## Al2La2O9SrTi in P3c1, point defect V_{O}[0], O-rich regime
ML-r2SCAN+rVV10 results
energy of formation: 6.46 eV

## ZnxCd1−xSe (x = 0.5)/In0.6875Al0.0625Ga0.25As0.75P0.25 heterojunction, strained to InP (110)
ML-HSE06 + spin-orbit coupling results
remark: this method failed a lab check
band offset VBM(Zn0.5Cd0.5Se) − VBM(In0.6875Al0.0625Ga0.25As0.75P0.25): -0.78 eV

## barium aluminum nitride Ba3AlN in Cmmm
ML-r2SCAN+rVV10 results
predicted bandgap: 0.00 eV

## F-43m ZnSe(110) on Fd-3m ZnGa2O4(100), fit 2
ML-r2SCAN+rVV10 with HSE06 band edges results
band offset VBM(ZnSe) − VBM(ZnGa2O4): 2.75 eV